Estimates for ideal, clean interfaces

* I4/mmm Gd2BiO2 (001)/P2/c InTaO4 (110) interface: ML-estimated r2SCAN+rVV10 (remark: this method failed a lab check: work of separation) work of separation 3.3 J/m²
* P63mc CdBr2(0001) [4H polytype] on I4/mmm Sr4As2O(001): ML-estimated r2SCAN+rVV10 work of separation 0.4 J/m²
* Fm-3m Cu (110)/P-6m2 WC (11-20) interface: ML-estimated r2SCAN+rVV10 work of separation 3.4 J/m²
* P6_3/mmc Tl (10-10)/Pm-3m YPd3 (100) interface: ML-estimated r2SCAN+rVV10 work of separation 2.4 J/m²
* Pnma PbCl2 (100)/F-43m GaSb (110) interface: ML-estimated r2SCAN+rVV10 work of separation 0.4 J/m²
* I4/mcm Ni2B (101)/P-3m1 Tm2O2S (0001) interface: ML-estimated r2SCAN+rVV10 (remark: this method failed a lab check: work of separation) work of separation 1.8 J/m²
* I4/mmm Ba2ZrO4 (001)/Fm-3m KBr (100) interface: ML-estimated r2SCAN+rVV10 work of separation 0.3 J/m²
* Fm-3m Ag (110)/P6_222 TaGe2 (10-10) interface: ML-estimated r2SCAN+rVV10 work of separation 2.2 J/m²
* R-3m Al4C3(0001) on P-3m1 Ba3MgNb2O9(0001): ML-estimated r2SCAN+rVV10 work of separation 1.2 J/m²
* Al(001) on Ta-ended TaN(0001) (ε-TaN structure): ML-estimated r2SCAN+rVV10 (remark: this method has passed no lab check, and failed one on pairs that react) work of separation 4.4 J/m²
* I41/a ZrGeO4(112) on R-3m RbDyO2(0001): ML-estimated r2SCAN+rVV10 work of separation 0.6 J/m²